# Predictions of a model fitted to DFT

With ML-r2SCAN+rVV10 with HSE06 band edges, we obtain for orthorhombic Cu₂GeTe₃(121)/cubic LaAlO₃(110) (remark: this method failed a lab check) a p-SBH of 3.43 eV. Calculations on a F atom occupying an O lattice site in AlTaO₄ (space group C2/m) (under the most favorable growth conditions for the defect) with ML-r2SCAN with HSE06 band edges (remark: further charges may be stable) yield a formation energy (charge +1, Fermi level at VBM) of -3.55 eV. With ML-r2SCAN+rVV10, we obtain for Ba₃Au₄Al₄ (space group Immm) an imaginary part of the interband dielectric function at 5 eV of 5.39. Calculations on cubic HfN(100)/tetragonal SrS₂(112) with ML-r2SCAN+rVV10 with HSE06 band edges (remark: this method failed a lab check) yield a p-SBH of 1.62 eV. Calculations on Y₂GeSe₄ (space group C2/m) with ML-r2SCAN and r2SCAN+rVV10 yield an ionic contribution to the dielectric constant of 36.5. With ML-r2SCAN+rVV10, we obtain for NiIn₂Se₄ (space group P1) (for T = 300 K) a heat-capacity-weighted anharmonic phonon linewidth as a percentage of frequency of 1.69. With ML-r2SCAN+rVV10, we obtain for ordered Zr₀.₅Ti₁.₅SnAs₂ (space group R3) a dip position in the reflection spectrum of 505 nm. With ML-r2SCAN, we obtain for Mg3Ag4Al (space group R-3m) an optical reflectivity R at 550 nm of 66.7 %. With ML-r2SCAN+rVV10 and r2SCAN, we obtain for CaGa2Se4 (space group Fddd) a highest infrared-active longitudinal optical mode frequency of 292 cm-1. With ML-r2SCAN+U, we obtain for NiY₃O₆ (space group Ibca) an estimated smallest direct band-gap energy Eg,dir of 1.08 eV. With ML-r2SCAN shifted to the HSE06 gap, we obtain for Cd₂PoF₂ (space group I4/mmm) a photovoltaic efficiency limit of a 0.5 μm film from direct optical transitions of 6.8 %. Calculations on ZnCuRh₅Au₉ (space group P1) with ML-r2SCAN yield a spin polarization at the Fermi level of -22 %. Calculations on the CuAu(101)/N-terminated tungsten carbide-type TaN(101̄2) interface with ML-r2SCAN+rVV10 (remark: this method failed a lab check) yield a work of adhesion (limited to the metal's work of cohesion) of 1.64 J/m². Calculations on CaRuCu (space group Imma) with ML-r2SCAN yield an imaginary part of the interband dielectric function at 2 eV of 22.0. With ML-r2SCAN, we obtain for CuBSeTe (space group Cc) a widest gap in the phonon density of states of 201 cm-1. With ML-r2SCAN, we obtain for Mg2ZrAg (space group F-43m) a C11 of 95 GPa. Calculations on Sc2MgAu3 (space group P-3m1) with ML-r2SCAN yield a product of resistivity and electron mean free path along the least favourable axis of 14.8 ×10⁻¹⁶ Ω m². With ML-r2SCAN+U shifted to the HSE06 gap, we obtain for NaVOF₃ (space group C2/m) an estimated optical absorption onset relative to Eg of 0.159 eV. Calculations on NaAuCl₄ (space group P2₁/c) with ML-r2SCAN yield a non-SOC r2SCAN band gap of 1.83 eV. Calculations on S on F's site in LiTaF6 (space group R-3) (in the growth that favours it most) with ML-r2SCAN with HSE06 band edges (remark: further charges may be stable) yield a formation energy (charge +2, Fermi level at VBM) of -4.91 eV. Calculations on Sc6CrTe2 (space group P63/mmc) with ML-r2SCAN yield a crystal binding energy relative to isolated atoms of 4.14 eV atom⁻¹. Calculations on Sc₆Ni₂Au (space group Immm) with ML-r2SCAN yield an imaginary part of the interband dielectric function at 0.75 eV of 43.9. Calculations on YRu₃ (space group R3̄m) with ML-r2SCAN yield a volume-normalized absorption cross section of a small nanosphere in water (400–700 nm) of 10.6 μm²/μm³. With ML-HSE06, we obtain for SrPb₃O₇ (space group Pnma) an optical refractive index of 2.24.